A fitted model's guesses (not simulated directly).

When the (010) surface of La6Ge2Te3Se [C2/m] is calculated with ML-r2SCAN+rVV10, the surface energy σ is 0.82 J/m^2.
When monolayer PtTe2/Pd(111) is calculated with ML-r2SCAN+rVV10 with HSE06 band edges (remark: this method failed a lab check), the electron injection barrier is 1.03 eV.